* lanthanum silver palladium oxide (La2AgPdO6) (P-1, #2): an ML model of an optimally tuned hybrid with spin-orbit coupling estimated band gap 1.48 eV
* amorphous Al64Mg29Si7 oxide: an ML model of a learned potential ρ 2.83 g cm⁻³
* Ce (001) on AlF3 (01−12): ML-r2SCAN+rVV10 (remark: this method failed a lab check) work of interfacial separation per unit area 1.05 J/m2
* Fe (P63/mmc), (0001) surface: ML-r2SCAN r²SCAN adsorption energy of F -1.29 eV
* BaZnSb2O8 (P1, #1): ML-r2SCAN, without spin-orbit coupling, over all directions electron effective mass m* 2.20 m_0
* intermetallic Zr4Pd5 (101) surface (I4/mmm, #139): ML-r2SCAN surface energy 1.82 J/m2
* non-crystalline Mg0.56Ga0.33In0.11O1.22: ML-r2SCAN+rVV10 (remark: a learned potential made the glass) energy of formation ΔEf -2.41 eV per atom
* non-crystalline Al0.04Ge0.15Se0.43S0.38: ML-r2SCAN+D3 (remark: a learned potential made the glass) per-atom formation energy -0.13 eV per atom
* Fe2Pt4RhAu2 (Cmmm): ML-r2SCAN, quasi-harmonic to first order αV/3 at room temperature (r2SCAN) 11.2 ×10⁻⁶ K⁻¹
* Rb3GePSe7 (P-1, #2), substitutional Br on the Se site: ML-HSE06 (remark: further charges may be stable) (+/0) defect level above the top of the valence band 1.19 eV
* gadolinium molybdenum oxide (Gd2MoO6) (C2/c, #15): ML-r2SCAN, with HSE06's ε∞ static dielectric constant ε0 17.6
* Li18CaMg2Hf6Zr6N24 (P-3m1, #164): ML-r2SCAN K0 152 GPa